* β-AlLuO3/β-Al1.25In0.5Ga0.25O3 on β-Ga2O3(−201): an ML model of a dielectric-dependent hybrid with spin–orbit coupling (remark: this method failed a lab check) Ev(β-AlLuO3) - Ev(β-Al1.25In0.5Ga0.25O3) 0.1 eV
* tetragonal Au2PtCu3In2 (001) surface (P4/n, tetragonal): ML-r2SCAN meta-GGA workfunction 4.5 eV
* cubic Fe2CaGeC (Fd-3m, cubic): ML-r2SCAN meta-GGA heat of formation -0.1 eV/atom
* amorphous Al0.5B0.5O1.09N0.27 on 4H-SiC: ML-r2SCAN with hybrid band edges (remark: a learned potential made the glass; this method failed a lab check) electron tunneling barrier 1.8 eV
* monoclinic TlAl18CaB4 (C2/m, monoclinic), one aluminum and one boron atom with their lattice sites swapped, charge: 0: ML-r2SCAN meta-GGA formation energy of a close antisite pair 1.8 eV
* Zn5CaO6 (C2/m), (111) surface, from the bulk band edges: ML-r2SCAN meta-GGA E_vac − E_VBM 5.0 eV
* cubic Sc4C3 (I-43d, cubic), neutral carbon vacancy (V_C), C-rich conditions: ML-r2SCAN meta-GGA formation energy E_f 2.3 eV
* tetragonal Al8Cu4Hf (110) surface (I4/mmm, tetragonal): ML-r2SCAN meta-GGA specific surface energy 1.4 J m-2
* C14H11ScN2O11 (P-1): ML-r2SCAN+rVV10 hole effective mass 12 m_e
* monoclinic Hg4SrPb3O14 (110) surface (C2, monoclinic): ML-r2SCAN meta-GGA specific surface energy 0.6 J m-2
* europium disilicide/silicon(100) contact: ML-r2SCAN meta-GGA interfacial energy γ 1.2 J m-2
* triclinic Cu3P2O8 (P1, triclinic): ML-r2SCAN+rVV10 heat of formation -1.7 eV/atom
* hexagonal EuZr2N (10-10) surface (P63/mmc, hexagonal): ML-r2SCAN meta-GGA specific surface energy 1.3 J m-2
* orthorhombic AgScSrSe3 (110) surface (Cmcm, orthorhombic): ML-r2SCAN+rVV10 specific surface energy 0.7 J m-2
* monoclinic Ta2SmLaO8 (C2, monoclinic): ML-r2SCAN meta-GGA shear modulus 65 GPa
* monoclinic Mg6BaGeN6 (P21, monoclinic): ML-r2SCANh εs 15
* Ba0.5Sr0.5HfO3/Ba0.5Pb0.5ZrO3, strained to K0.5Ag0.5NbO3 (001): an ML model of a dielectric-dependent hybrid with spin–orbit coupling (remark: this method failed a lab check) Ev(Ba0.5Sr0.5HfO3) - Ev(Ba0.5Pb0.5ZrO3) -1.1 eV
* SiO2/HfO2 (amorphous, oxide dipole layer with V/Ba = 75/25): ML-r2SCAN meta-GGA (remark: a learned potential made the glass; this method failed a lab check; the HfO2 is largely crystalline) threshold voltage shift ΔVth -0.59 V
* Al0.73Pb0.14Zr0.13OxNy glass (N/(N+O) = 0.25): ML-r2SCAN+rVV10 (remark: a learned potential made the glass) mass per unit volume 4.4 g/cm3
* InAsP (93.75% P)/InAlAs (93.75% In), strained to InP (110): ML-HSE06 with spin–orbit coupling (remark: this method failed a lab check) Ev(InAs0.0625P0.9375) - Ev(In0.9375Al0.0625As) -0.5 eV
* bilayer NiI2: ML-r2SCAN+rVV10 (remark: this method failed a lab check) energy per unit area required to separate the layers 0.23 J m-2
* triclinic Co7Ni4SnAs7Pd7 (P-1, triclinic): ML-r2SCAN meta-GGA predicted VBM–CBM gap 0.0 eV
* monoclinic SnGaBiO5 (C2/c, monoclinic): ML-r2SCAN meta-GGA optical dielectric constant calculated with r2SCAN 4.8
* Se14Si9Sn60Te17 glass: ML-r2SCAN+D3 (remark: a learned potential made the glass) per-atom formation energy -0.1 eV/atom